Estimates from a network trained on simulations for possibly hypothetical materials.

Within ML-r2SCAN+rVV10, monolayer InSe on AuIn2(111) is found to have an unrelaxed work of separation W_sep of 0.34 J m⁻².
the Y (10-10)/ML MoS2 junction was studied in ML-r2SCAN+rVV10, where its unrelaxed work of separation W_sep equals 2.28 J m⁻².
Within ML-r2SCAN+rVV10, the Al (110)/ML HfS2 junction is found to have an unrelaxed work of separation W_sep of 0.73 J m⁻².
Within ML-r2SCAN+rVV10, the Td-MoTe2/ML MoSi2N4 junction is found to have an unrelaxed work of separation W_sep of 0.27 J m⁻².
Within ML-r2SCAN+rVV10, the VN (100)/ML WS2 junction is found to have an unrelaxed work of separation W_sep of 0.57 J m⁻².
Within ML-r2SCAN+rVV10, the PdBi2/ML HfS2 junction is found to have an unrelaxed work of separation W_sep of 0.41 J m⁻².
the Ni (111)/ML HfSe2 junction was studied in ML-r2SCAN+rVV10, where its unrelaxed work of separation W_sep equals 1.13 J m⁻².
the TaN (100)/ML SnO junction was studied in ML-r2SCAN+rVV10, where its unrelaxed work of separation W_sep equals 1.64 J m⁻².
the W (100)/ML SnSe junction was studied in ML-r2SCAN+rVV10, where its unrelaxed work of separation W_sep equals 4.53 J m⁻².
Within ML-r2SCAN+rVV10, the Ti (10-10)/ML HfS2 junction is found to have an unrelaxed work of separation W_sep of 3.45 J m⁻².
monolayer ZrS2 on Co(0001) was studied in ML-r2SCAN+rVV10, where its unrelaxed work of separation W_sep equals 1.44 J m⁻².
the TaN (110)/ML WSSe (S side down) junction was studied in ML-r2SCAN+rVV10, where its unrelaxed work of separation W_sep equals 1.47 J m⁻².